formula  symmetry  system  theory  remark  result
Pb$_3$Ti$_2$O$_7$  Fmm2, No. 42  -  ML-r2SCAN  -  estimated band gap 2.39 eV
(10$\bar{1}$1) AgPd surface  R$\bar{3}$m, No. 166  -  ML-r2SCAN  -  surface energy 1.34 J/m2
(110) SrAu$_2$Se$_2$ surface  I4$_1$/amd, No. 141  from the bulk band edges  ML-r2SCAN  -  ionization energy 5.23 eV
Fe$_8$TaGa$_7$Sb$_8$O$_{48}$  C2, No. 5  -  ML-r2SCAN  -  formation energy -1.72 eV/atom
amorphous AlLaO3 on monolayer WSe2  -  -  ML-r2SCAN with hybrid band edges  a learned potential made the glass; this method failed a lab check  electron barrier 2.60 eV
Ga$_{0.3125}$Al$_{0.6875}$As/AlP$_{0.5625}$As$_{0.4375}$ heterojunction grown on GaAs(110)  -  -  ML-HSE06 + SOC  this method failed a lab check  electron barrier from the first layer into the second -0.33 eV
DyCo2B2  I4/mmm  -  ML-r2SCAN  -  phonon-limited resistivity at 300 K 12.6 μΩ cm
P21/c MoO2(10-1) on Pmn21 Te2SO7(010)  -  -  ML-r2SCAN+rVV10  this method failed a lab check  work of separation 0.28 J/m²
1L BiOCl in contact with In (001)  -  -  ML-r2SCAN+rVV10  -  unrelaxed work of separation 0.27 J/m²
ScTa$_3$N$_6$  Pmn2$_1$, No. 31  carbon substitutional on nitrogen (C$_\text{N}$)  ML-HSE06  further charges may be stable  transition level above valence band (0/-1) 0.48 eV
amorphous SiO$_2$/HfO$_2$ interface modified by an oxide layer of 75 at.% Li and 25 at.% La on a cation basis  -  -  ML-r2SCAN  a learned potential made the glass; this method failed a lab check; the HfO2 is largely crystalline  threshold shift -0.836 V
Zr4N3  R-3m  (10-11) surface  ML-r2SCAN  -  work function 3.39 eV
ScZnInGa  Pmmm, No. 47  neutral missing zinc atom (V$_\text{Zn}$), Zn-rich limit  ML-r2SCAN  -  formation energy 0.88 eV
amorphous Zn37Sn33Ga30 oxide  -  -  ML-r2SCAN+rVV10  a learned potential made the glass  Young's modulus 114 GPa
amorphous In–Si–S (6 at.% In, 62 at.% Si and 32 at.% S)  -  -  ML-r2SCAN+rVV10  a learned potential made the glass  density 2.80 g/cm³
Cs$_3$Y$_4$AgO$_8$  I4$_1$/amd, No. 141  -  ML-r2SCAN  -  hole mass 1.86 m_e